ML estimates for materials that may not exist (not first-principles results)

Nb(110) on Co-ended CoSi(111) (FeSi structure)
functional: ML-r²SCAN+rVV10
remark: this method failed a lab check
W_sep: 4.41 J/m²

Tl(0001) bonded to LaScO3(100) (orthorhombic perovskite structure)
functional: ML-r²SCAN+rVV10
remark: this method failed a lab check
W_sep: 0.60 J/m²

CuAu(101) bonded to NaF(110) (rock salt structure)
functional: ML-r²SCAN+rVV10
remark: this method failed a lab check
W_sep: 0.55 J/m²

NiAl(110) bonded to Sr-terminated SrSnO3(010) (orthorhombic perovskite structure)
functional: ML-r²SCAN+rVV10
remark: this method failed a lab check
W_sep: 1.01 J/m²

Ag(001) bonded to BaWO4(001) (scheelite structure)
functional: ML-r²SCAN+rVV10
remark: this method failed a lab check
W_sep: 0.49 J/m²

Cu(001) on ZrO2(110) (polar orthorhombic hafnia structure)
functional: ML-r²SCAN+rVV10
remark: this method failed a lab check
W_sep: 1.40 J/m²

Au(001) bonded to Y2Si2O7(110) (thortveitite structure)
functional: ML-r²SCAN+rVV10
remark: this method failed a lab check
W_sep: 0.77 J/m²

CuPd(110) bonded to ZnF2(100) (rutile structure)
functional: ML-r²SCAN+rVV10
remark: this method failed a lab check
W_sep: 0.62 J/m²

Ag(001) bonded to W2B(101) (CuAl2 structure)
functional: ML-r²SCAN+rVV10
remark: this method failed a lab check
W_sep: 2.89 J/m²

Be(0001) bonded to PtCoO2(01−12) (delafossite structure)
functional: ML-r²SCAN+rVV10
remark: this method failed a lab check
W_sep: 2.76 J/m²

Hf(0001) bonded to VB(101) (CrB structure)
functional: ML-r²SCAN+rVV10
remark: this method failed a lab check
W_sep: 4.64 J/m²

Pd(111) bonded to HfC(001) (rock salt structure)
functional: ML-r²SCAN+rVV10
remark: this method failed a lab check
W_sep: 3.27 J/m²

Pd(111) bonded to NiSi2(110) (fluorite structure)
functional: ML-r²SCAN+rVV10
remark: this method failed a lab check
W_sep: 4.11 J/m²

Ir(001) on MoSi2(110) (molybdenum disilicide structure)
functional: ML-r²SCAN+rVV10
remark: this method failed a lab check
W_sep: 5.47 J/m²

AgMg(110) bonded to BaO(110) (rock salt structure)
functional: ML-r²SCAN+rVV10
remark: this method failed a lab check
W_sep: 1.13 J/m²

CoAl(110) bonded to SiO2(0001) (quartz structure)
functional: ML-r²SCAN+rVV10
remark: this method failed a lab check
W_sep: 0.25 J/m²

Fe(110) bonded to LiGaO2(010) (β-NaFeO2 structure)
functional: ML-r²SCAN+rVV10
remark: this method failed a lab check
W_sep: 1.90 J/m²

Co(0001) bonded to W2C(101) (ζ-Fe2N structure)
functional: ML-r²SCAN+rVV10
remark: this method failed a lab check
W_sep: 4.16 J/m²

Pt3Sn(111) bonded to Al2SiO5(001) (andalusite structure)
functional: ML-r²SCAN+rVV10
remark: this method failed a lab check
W_sep: 0.97 J/m²

Pd(001) bonded to CdF2(111) (fluorite structure)
functional: ML-r²SCAN+rVV10
remark: this method failed a lab check
W_sep: 0.86 J/m²

In(101) on SrO(001) (rock salt structure)
functional: ML-r²SCAN+rVV10
remark: this method failed a lab check
W_sep: 0.72 J/m²

Co(0001) on Mo2N(100) (anti-anatase structure)
functional: ML-r²SCAN+rVV10
remark: this method failed a lab check
W_sep: 3.73 J/m²

Bi(0001) bonded to B-terminated MoB2(0001) (rhombohedral MoB2 structure)
functional: ML-r²SCAN+rVV10
remark: this method failed a lab check
W_sep: 0.91 J/m²

Nb(110) bonded to Si-terminated W5Si3(110) (W5Si3 structure)
functional: ML-r²SCAN+rVV10
remark: this method failed a lab check
W_sep: 4.20 J/m²